Machine-learning estimates (not first-principles results).

When glassy Zn19.1W11.2Ge5.8O64 is calculated with ML-DFT-r2SCAN (remark: a learned potential made the glass), the DC dielectric constant is 11.1. We ran ML-DFT-r2SCAN on glassy GeAsTe (atomic ratio Ge:As:Te = 19:39:42) (remark: a learned potential made the glass) and found that its DC dielectric constant is 20.5. When amorphous Si20In8Se72 is calculated with ML-DFT-r2SCAN (remark: a learned potential made the glass), the DC dielectric constant is 8.0. We ran ML-DFT-r2SCAN on amorphous N62Ni25Y13 oxynitride with 93% N (remark: a learned potential made the glass) and found that its DC dielectric constant is 10.6. We ran ML-DFT-r2SCAN on glassy Sn30.7Al2Zn1.4O65.9 (remark: a learned potential made the glass) and found that its DC dielectric constant is 14.4. When glassy Hf18Zr13Mg7.3O46.9N14.8 is calculated with ML-DFT-r2SCAN (remark: a learned potential made the glass), the DC dielectric constant is 22.4. When glassy GeTeSe (atomic ratio Ge:Te:Se = 4:22:74) is calculated with ML-DFT-r2SCAN (remark: a learned potential made the glass), the DC dielectric constant is 14.3. We ran ML-DFT-r2SCAN on glassy Hf13.8Si11.9Sr11.5O62.8 (remark: a learned potential made the glass) and found that its DC dielectric constant is 11.4.